Estimates, from a fitted model

For each compound: ML-estimated direct band gap [electron-volts]; ML-estimated volume per atom [Å³]; ML-estimated Debye temperature Θ_D [K]; ML-estimated enthalpy of formation ΔH_f [eV/at.]
GeO, 3.2 15.04 380 -1.41
CsBiBr4, 3.3 38.5 106 -1.22
Y2ZnS4, 2.6 23.6 312 -1.99
Ir(GeP)3, 1.6 17.39 431 -0.44
Gd2CBr2, 1.6 25.3 209 -1.52
Hg3Te2F2, 2.5 23.3 126 -0.85
EuGa2GeTe5, 1.1 30.8 172 -0.70
monoclinic Nb2PtS7 (C2/m), 1.0 19.38 258 -0.83
KSe, 2.2 35.3 188 -1.10
Mo0.995Ru0.005Se2, 1.5 20.1 252 -0.80
Be3WSe5, 2.1 19.44 273 -0.71
Si0.026O0.1932Ge0.7728Sn0.008, 1.3 21.1 276 -0.43
Sr0.12Ca1.88BiNbO6, 3.7 13.83 401 -2.71
Na2Zn3Se4, 2.7 23.0 231 -0.99
Al0.1Zn0.9Sb0.08Te0.92, 1.9 28.4 226 -0.58
CsAg5S3, 1.3 23.0 164 -0.39
orthorhombic DyOF (Pnma), 7.4 13.08 404 -4.22
cubic Tl4TiSe4 (F-43c), 1.5 29.0 117 -0.65
NiSi3N3, 2.2 11.01 777 -0.82
Cu1.8Cd0.08S0.92, 1.6 15.66 254 -0.26
Yb1.95Nb0.05CdSe4, 1.2 27.5 185 -1.53
SrSbO3, 3.1 14.13 412 -2.32
HfS6Si2, 2.9 23.0 239 -1.12
tetragonal TlO (I4/mcm), 1.3 17.59 166 -0.77